Estimates, from a fitted model

For each compound: ML-estimated second-order elastic constant C11 [GPa]; ML-estimated ΔH_f [eV per atom]; ML-estimated room-temperature thermal conductivity [W/(cm K)]; ML-estimated volume per atom [Å³]; ML-estimated bulk modulus [GPa]
Cl$_6$IRb$_3$Zr | 23.6, -2.10, 0.00461, 33.0, 13
GeV | 247, -0.34, 0.072, 14.52, 150
Cr$_{0.69}$Ru$_{0.31}$ | 335, 0.03, 0.126, 12.70, 240
Nb0.12Mo0.88 | 448, -0.06, 1.13, 15.74, 250
Eu$_{0.8}$Ca$_{0.2}$ | 19.8, -0.10, 0.0314, 46.8, 12
F$_{20}$Mn$_3$Sn$_2$Y$_2$ | 104, -3.24, 0.0148, 14.24, 54
Mo$_2$O$_8$Sn | 105, -1.90, 0.0386, 15.31, 44
MgSb$_2$ | 43.2, -0.27, 0.0330, 30.4, 35